# Predictions of a model fitted to DFT for real and hypothetical materials (not first-principles results)

crystal & method & remark & valence band offset (film relative to the substrate) [eV] \\
\hline
Fm-3m KBr(100) on P-4m2 LaGaAs2(112) [zincblende (110)] & ML-r2SCAN+rVV10 with HSE06 band edges & - & -3.4 \\
P3$_1$21 BeF$_2$ (10$\bar{1}$1)/P$\bar{3}$1m SrSb$_2$O$_6$ (10$\bar{1}$2) heterointerface & ML-r2SCAN+rVV10 with HSE06 band edges & - & -2.6 \\
R$\bar{3}$m KHoS$_2$ (0001)/Fd$\bar{3}$m Ge (111) heterointerface & ML-r2SCAN+rVV10 with HSE06 band edges & 4f levels left out & -0.4 \\
P6$_3$/mmc ScAl$_3$C$_3$ (0001)/P$\bar{3}$m1 BaMg$_2$Sb$_2$ (10$\bar{1}$1) heterointerface & ML-r2SCAN+rVV10 with HSE06 band edges & - & 0.6 \\
Fm-3m MgO(100) on P-3m1 La2O2S(01-11) & ML-r2SCAN+rVV10 with HSE06 band edges & - & -0.7 \\
R$\bar{3}$m RbPrSe$_2$ (10$\bar{1}$1)/Pmc2$_1$ AlGaN$_2$ (100) [wurtzite (11-20)] heterointerface & ML-r2SCAN+rVV10 with HSE06 band edges & 4f levels left out & 1.0 \\
R$\bar{3}$m CsICl$_2$ (01$\bar{1}$2)/Ia$\bar{3}$ Sc$_2$O$_3$ (110) heterointerface & ML-r2SCAN+rVV10 with HSE06 band edges & - & 0.1 \\
P63/mmc YSF(10-10) on F-43m SiGe(110), fit 2 & ML-r2SCAN+rVV10 with HSE06 band edges & - & -2.4 \\
Pm-3m SrTiO3(110) on P-3m1 La2O3(0001) & ML-r2SCAN+rVV10 with HSE06 band edges & - & -0.3 \\
P$\bar{3}$m1 BaMg$_2$Sb$_2$ (0001)/F$\bar{4}$3m GaN (110) heterointerface & ML-r2SCAN+rVV10 with HSE06 band edges & - & 1.6 \\
Pnma Ca2Ge(100) on I-42d CuBS2(103), fit 2 & ML-r2SCAN+rVV10 with HSE06 band edges & - & 1.6 \\
R$\bar{3}$m TlBiS$_2$ (10$\bar{1}$4)/I4/mmm Bi$_2$O$_2$Se (112) heterointerface & ML-r2SCAN+rVV10 with HSE06 band edges & - & 0.8 \\
P2$_1$2$_1$2$_1$ Rb$_2$S$_5$ (001)/P6$_3$/mmc BN (0001) heterointerface & ML-r2SCAN+rVV10 with HSE06 band edges & - & 1.7 \\
Pa-3 MgSe2(110) on F-43m InP(110) & ML-r2SCAN+rVV10 with HSE06 band edges & - & -0.4 \\
P$\bar{1}$ In$_4$Sn$_3$O$_{12}$ (001)/Fd$\bar{3}$m MgAl$_2$O$_4$ (110) heterointerface, fit 2 & ML-r2SCAN+rVV10 with HSE06 band edges & - & -0.2 \\
P$\bar{3}$m1 Nd$_2$O$_2$Se (0001)/Cmme Pb$_2$OClF (010) heterointerface & ML-r2SCAN+rVV10 with HSE06 band edges & 4f levels left out & 2.0 \\
I-42d CuAlS2(110) on P21/c TaON(100) & ML-r2SCAN+rVV10 with HSE06 band edges & - & 1.6 \\
I4/mmm Rb2HgO2(001) on Fm-3m BaS(100) & ML-r2SCAN+rVV10 with HSE06 band edges & - & -1.1 \\
F$\bar{4}$3m ZnTe (100)/Ia$\bar{3}$ Lu$_2$O$_3$ (110) heterointerface & ML-r2SCAN+rVV10 with HSE06 band edges & - & 2.7 \\
R$\bar{3}$m NaHF$_2$ (01$\bar{1}$2)/I$\bar{4}$2d CuGaSe$_2$ (110) heterointerface, fit 2 & ML-r2SCAN+rVV10 with HSE06 band edges & - & -5.7 \\
I$\bar{4}$2m NiSi$_3$P$_4$ (102)/Pnma LaYO$_3$ (100) heterointerface & ML-r2SCAN+rVV10 with HSE06 band edges & - & 3.4 \\
I4/mmm Ba$_2$ZrO$_4$ (001)/P$\bar{3}$m1 SrMg$_2$Bi$_2$ (0001) heterointerface & ML-r2SCAN+rVV10 with HSE06 band edges & - & -3.8 \\
Fm$\bar{3}$m Rb$_2$Se (110)/I$\bar{4}$2d CuBS$_2$ (103) heterointerface & ML-r2SCAN+rVV10 with HSE06 band edges & - & 0.1 \\
F$\bar{4}$3m BN (100)/Fm$\bar{3}$m SrO (100) heterointerface & ML-r2SCAN+rVV10 with HSE06 band edges & - & 2.2 \\